These calculated values have been blurred a little, so none is exact

monoclinic HfO2, complex of Sn at a Hf site and a W atom occupying a Hf site by approximate HSE06 → CBM-referenced depth of ε(0/-2) 1.69 eV